Estimates from a network trained on simulations for possibly hypothetical materials (not simulated directly)

1. Cs2KZn2F7 [I4/mmm, No. 139]: ML-r2SCAN shifted to the HSE06 gap + SOC predicted onset above band gap 1.103 eV
2. C17H11IP6 [Cc]: ML-r2SCAN+rVV10 shifted to the HSE06 gap birefringence at 589 nm 0.27